Machine-learning estimates, not calculations

A nearest-neighbor Cl$_{O}$–Mn$_{i}$ pair in ceria (CeO$_{2}$) was studied in estimated hybrid DFT (HSE06), where its pairing energy for E$_{F}$ at midgap (> 0 is attractive) equals -0.12 eV.
A nearest-neighbor Cl$_{C}$–N$_{C}$ pair in 4H-SiC was studied in ML-hybrid DFT (HSE06), where its pairing energy for Cl$_{C}^{-}$ + N$_{C}^{+}$ + e⁻ ⇌ (Cl$_{C}$–N$_{C}$)$^{-}$ (> 0 is attractive) equals 0.82 eV.
A nearest-neighbor O$_{C}$–F$_{i}$ pair in cubic diamond (C) was studied in surrogate hybrid DFT (HSE06) (remark: shallow levels aren't counted), where its charge-state transition level (0/-) under the CBM equals 1.64 eV.
Diffusion of interstitial niobium in θ-Al$_{2}$O$_{3}$ in C2/m (q=+5) was studied in estimated DFT (r2SCAN), where its migration barrier equals 2.14 eV.
Within estimated hybrid DFT (HSE06), a nearest-neighbor Ca$_{La}$–P$_{O}$ pair in rhombohedral perovskite LaAlO$_{3}$ is found to have a pairing energy for Ca$_{La}^{-}$ + P$_{O}^{5+}$ ⇌ (Ca$_{La}$–P$_{O}$)$^{4+}$ (> 0 is attractive) of 1.41 eV.
A nearest-neighbor Te$_{O}$–Cr$_{i}$ pair in tetragonal rutile SnO$_{2}$ was studied in ML-hybrid DFT (HSE06), where its pairing energy for neutral pair from neutral constituents (> 0 is attractive) equals 0.46 eV.
A nearest-neighbor Ge$_{Zr}$–W$_{Zr}$ pair in monoclinic ZrO$_{2}$ was studied in estimated hybrid DFT (HSE06), where its pairing energy for Ge$_{Zr}^{2-}$ + W$_{Zr}^{+}$ ⇌ (Ge$_{Zr}$–W$_{Zr}$)$^{-}$ (> 0 is attractive) equals 0.57 eV.
A nearest-neighbor Ta$_{Y}$–Fe$_{i}$ pair in cubic Y$_{2}$O$_{3}$ in Ia$\bar{3}$ was studied in estimated hybrid DFT (HSE06), where its pairing energy for neutral pair from neutral constituents (> 0 is attractive) equals 0.71 eV.
N on Ge's site next to interstitial H in zinc-blende SiGe in F-43m (an ordered alloy) was studied in surrogate hybrid DFT (HSE06), where its pairing energy for N$_{Ge}^{+}$ + H$_{i}^{-}$ ⇌ (N$_{Ge}$–H$_{i}$)$^{0}$ (> 0 is attractive) equals 2.08 eV.
Within ML-estimated hybrid DFT (HSE06), a nearest-neighbor F$_{O}$–Cr$_{i}$ pair in sinoite (Si$_{2}$N$_{2}$O) is found to have a pairing energy for F$_{O}^{-}$ + Cr$_{i}^{-}$ ⇌ (F$_{O}$–Cr$_{i}$)$^{2-}$ (> 0 is attractive) of 0.37 eV.
Within ML-predicted hybrid DFT (HSE06), Ge on B's site next to Si on B's site in BN in F-43m is found to have a pairing energy for Ge$_{B}^{-}$ + Si$_{B}^{-}$ ⇌ (Ge$_{B}$–Si$_{B}$)$^{2-}$ (> 0 is attractive) of 1.18 eV.
Within estimated hybrid DFT (HSE06), Ca on Cd's site next to interstitial K in zinc-blende CdTe in F-43m is found to have a pairing energy for Ca$_{Cd}^{0}$ + K$_{i}^{+}$ ⇌ (Ca$_{Cd}$–K$_{i}$)$^{+}$ (> 0 is attractive) of 0.09 eV.
Vacancy-assisted diffusion of substitutional scandium on calcium sites in fluorite-type CaF$_{2}$ in Fm$\bar{3}$m (q=-1) was studied in ML-estimated DFT (r2SCAN), where its migration barrier equals 2.4 eV.
Within ML-estimated hybrid DFT (HSE06), Bi migration by the interstitial mechanism in HfO2 in Pca21 (polar orthorhombic, charge +1) is found to have a migration barrier of 1.6 eV.
A defect pair of substitutional tin and a vanadium interstitial defect in diamond-cubic Ge was studied in estimated hybrid DFT (HSE06), where its pairing energy for Sn$_{Ge}^{0}$ + vanadium$_{i}^{+}$ ⇌ (Sn$_{Ge}$–vanadium$_{i}$)$^{+}$ (> 0 is attractive) equals 0.12 eV.
Within ML-DFT (r2SCAN), Al migration by the vacancy mechanism in CoSi2 in Fm-3m (fluorite-type, on Si's site, paired with a vacancy of Si) is found to have a migration barrier of 1.87 eV.
Within surrogate hybrid DFT (HSE06), a nearest-neighbor Ag$_{La}$–S$_{O}$ pair in hexagonal La$_{2}$O$_{3}$ is found to have a pairing energy for neutral pair from neutral constituents (> 0 is attractive) of 3.43 eV.
A nearest-neighbor Hf$_{Ga}$–Sc$_{Ga}$ pair in wurtzite GaN in P6$_{3}$mc was studied in ML-predicted hybrid DFT (HSE06), where its pairing energy for E$_{F}$ at the VBM (> 0 is attractive) equals 0.1 eV.
A nearest-neighbor Ga$_{Zn}$–Se$_{O}$ pair in wurtzite ZnO was studied in ML-predicted hybrid DFT (HSE06), where its pairing energy for neutral pair from neutral constituents (> 0 is attractive) equals -0.05 eV.
Diffusion of interstitial iron in cuprite Cu$_{2}$O in Pn$\bar{3}$m (q=+3) was studied in ML-DFT (r2SCAN), where its migration barrier equals 0.62 eV.
Within estimated hybrid DFT (HSE06), a nearest-neighbor C$_{N}$–N$_{Al}$ pair in wurtzite AlN in P6$_{3}$mc is found to have a pairing energy for C$_{N}^{+}$ + N$_{Al}^{2+}$ + h⁺ ⇌ (C$_{N}$–N$_{Al}$)$^{4+}$ (> 0 is attractive) of 2.46 eV.
Within surrogate hybrid DFT (HSE06), a nearest-neighbor Al$_{Ga}$–Te$_{As}$ pair in cubic GaAs is found to have a pairing energy for E$_{F}$ at midgap (> 0 is attractive) of -0.01 eV.
A nearest-neighbor Al$_{In}$–Cu$_{In}$ pair in bixbyite In$_{2}$O$_{3}$ was studied in surrogate hybrid DFT (HSE06) (remark: shallow levels aren't counted), where its charge-state transition level (-/2-) under the CBM equals 0.67 eV.
A nearest-neighbor As$_{Ga}$–Se$_{O}$ pair in beta-Ga$_{2}$O$_{3}$ in C2/m was studied in estimated hybrid DFT (HSE06) (remark: shallow levels aren't counted), where its charge-state transition level (4+/2+) referenced to the VBM equals 0.75 eV.
A nearest-neighbor Sc$_{Mg}$–K$_{i}$ pair in rock-salt MgO was studied in surrogate hybrid DFT (HSE06), where its pairing energy for Sc$_{Mg}^{0}$ + K$_{i}^{+}$ ⇌ (Sc$_{Mg}$–K$_{i}$)$^{+}$ (> 0 is attractive) equals 0.15 eV.
A nearest-neighbor Ba$_{Mo}$–Cu$_{Mo}$ pair in 2H-MoS$_{2}$ was studied in ML-predicted hybrid DFT (HSE06), where its pairing energy for Ba$_{Mo}^{2-}$ + Cu$_{Mo}^{-}$ ⇌ (Ba$_{Mo}$–Cu$_{Mo}$)$^{3-}$ (> 0 is attractive) equals 0.54 eV.
Mn migration by the interstitial mechanism in GeO2 in P42/mnm (rutile, charge +1) was studied in ML-estimated DFT (r2SCAN), where its migration barrier equals 0.76 eV.
Within estimated hybrid DFT (HSE06), diffusion of interstitial chlorine in garnet Y$_{3}$Al$_{5}$O$_{12}$ in Ia$\bar{3}$d (q=+3) is found to have a migration barrier of 1.63 eV.
Within estimated hybrid DFT (HSE06), a nearest-neighbor C$_{O}$–O$_{i}$ pair in alpha-quartz SiO$_{2}$ in P3$_{2}$21 is found to have a pairing energy for E$_{F}$ at midgap (> 0 is attractive) of 4.55 eV.
A nearest-neighbor Ca$_{Zn}$–Zr$_{Zn}$ pair in cubic ZnS was studied in ML-estimated hybrid DFT (HSE06) (remark: shallow levels aren't counted), where its charge-state transition level (+/0) referenced to the VBM equals 2.31 eV.
A nearest-neighbor C$_{Se}$–Mg$_{W}$ pair in 2H-WSe$_{2}$ was studied in ML-hybrid DFT (HSE06), where its pairing energy for E$_{F}$ at midgap (> 0 is attractive) equals 0.36 eV.
Diffusion of interstitial silver in ordered ferroelectric HfZrO$_{4}$ in Pc (q=0) was studied in estimated DFT (r2SCAN), where its migration barrier equals 1.19 eV.